crystal, symmetry, system, functional, remark, result
BaSn(BO3)2, "Pmn2_1, No. 31", -, ML-hybrid DFT (HSE06), -, heat of formation -2.46 eV per atom
a-Al0.58Zr0.26Si0.16O1.71, -, -, ML-r2SCAN with HSE06's shift, a learned potential made the glass; this method failed a lab check, estimated Tauc gap 5.59 eV
a-B32H40Ni28 (1.984 g/cc), -, -, ML-r2SCAN+rVV10, a learned potential made the glass, formation energy per atom 0.09 eV per atom
WMoO6, Imma, -, ML-hybrid DFT (HSE06), -, estimated Eg 2.39 eV
CaW intermetallic, "Cmcm, No. 63", "neutral calcium vacancy defect, Ca-rich regime", ML-DFT (r2SCAN), -, formation enthalpy 1.76 eV
amorphous Al41Ti37Hf22 oxide, -, -, ML-DFT (r2SCAN), a learned potential made the glass, εs 17.3
Tc in Ir at 700 K, -, -, ML-DFT (r2SCAN), -, segregation free energy at grain boundaries (ΔF_seg) -0.06 eV
titanium sulfide TiS2, "P6_3/mmc, No. 194", -, ML-hybrid DFT (HSE06), -, clamped-ion dielectric permittivity ε(∞) 11.3